* amorphous lanthanum silicon aluminum oxynitride (Si/(La+Si+Al) = 0.26, Al/(La+Si+Al) = 0.19, N/(N+O) = 0.2): ML-r2SCAN (remark: a learned potential made the glass) energy of formation -2.99 eV/atom
* Na4PuO5(100) surface (I4/m, No. 87): ML-r²SCAN+U ionization energy 3.96 eV
* BaMnGe (P-6m2, No. 187): ML-r2SCAN E_f -0.45 eV/atom
* BiMnSbS4 (P2_1, No. 4): ML-r²SCAN+rVV10 (remark: without LO-TO splitting) highest Γ-point phonon frequency 331 cm^-1
* Sn2TeSe (R3m): ML-HSE06 clamped-ion dielectric permittivity ε(∞) 16.0
* film of crystalline CoC on amorphous HfO2: ML-r2SCAN (remark: a learned potential made the glass) unrelaxed work of separation 1.54 J m⁻²
* TlNi3Te3 (R-3, No. 148): ML-r2SCAN predicted bandgap energy 0.00 eV
* Sr6HfO8 (P2_1/c, No. 14): ML-r2SCAN bulk modulus B0 95 GPa